Mg2Ge2As3N in C2, Fe on Mg's site by ML-r2SCAN with HSE06 band edges (remark: further charges may be stable) -> (0/-) thermodynamic transition level below the conduction band edge 0.14 eV
triclinic Ti<sub>4</sub>ZnGa<sub>2</sub>Fe<sub>6</sub>Ni<sub>3</sub>O<sub>24</sub> in P-1, No. 2, evaluated at temperature T = 300 K by ML-r2SCAN meta-GGA -> heat-capacity-weighted anharmonic linewidth-to-frequency ratio in percent 2.13